Machine-learning estimates, not calculations

{"formula": "Cu2GeTe3 (010)/Na2HgO2 (110) junction", "xc": "estimated r²SCAN+rVV10", "remark": "this method failed a lab check: work of separation", "work of separation W_sep [J/m^2]": 0.39}
{"formula": "Al-terminated Ti3AlC2 (0001)–Pd (111) interface", "xc": "estimated r²SCAN+rVV10", "remark": "this method has passed no lab check, and failed one on pairs that react", "work of separation W_sep [J/m^2]": 4.67}
{"formula": "YNbO4 (22-1)/YCuS2 (100) junction", "xc": "estimated r²SCAN+rVV10", "work of separation W_sep [J/m^2]": 1.11}
{"formula": "SnSe2 (0001)/Sb2Te3 (0001) junction", "xc": "estimated r²SCAN+rVV10", "work of separation W_sep [J/m^2]": 0.25}
{"formula": "ZrCl2 (0001)/Ag2SO4 (001) junction", "xc": "estimated r²SCAN+rVV10", "work of separation W_sep [J/m^2]": 0.42}
{"formula": "Sr3Ti2O7 (001)/AlAs (110) junction", "xc": "estimated r²SCAN+rVV10", "work of separation W_sep [J/m^2]": 1.09}
{"formula": "HfMo2 (110)/MgSiN2 (010) junction", "xc": "estimated r²SCAN+rVV10", "remark": "this method failed a lab check: work of separation", "work of separation W_sep [J/m^2]": 2.78}
{"formula": "InN (0001)A/triclinic HfZrO4 (001) [baddeleyite (001)] junction", "xc": "estimated r²SCAN+rVV10", "work of separation W_sep [J/m^2]": 2.14}